Rough figures, taken from calculations and perturbed at random

wurtzite GaN (P63mc), Sc at a Ga site beside a Cd atom occupying a Ga site by approximate HSE06 → fixed-charge binding energy (q = 0) 0.38 eV
α-Al2O3 (R-3c), C-on-O substitution immediately neighbouring one Ca atom in place of a host Al atom by approximate HSE06 (remark: C_O–Ca_Al(-3) has rearranged away from the named sites) → -2/-3 thermodynamic level (from VBM) 4.67 eV
wurtzite ZnO, silver on the zinc site paired with a sulfur atom occupying an oxygen site by approximate HSE06 (remark: the host may rearrange around S_O(+2)) → binding energy associated with Ag_Zn(+1) + S_O(+2) → Ag_Zn–S_O(+3) 2.21 eV
monoclinic HfO2, nearest-neighbor pair of a S_O substitution and a N atom occupying an O site by approximate HSE06 (remark: the host may rearrange around N_O–S_O(+3); a level of N_O–S_O may be missing) → ε(+3/+1) above the valence band maximum 1.28 eV